# Output of a DFT surrogate for possibly hypothetical materials (not simulated directly)

## K2BaPuSe3S (space group P21/m)
ML-r2SCAN+rVV10 results
electron band mass: 10.2 m0

## BeLa₇V₇O₂₈(SO₄) (space group P1̄, No. 2)
ML-r2SCANh results
heat of formation: -3.12 eV per atom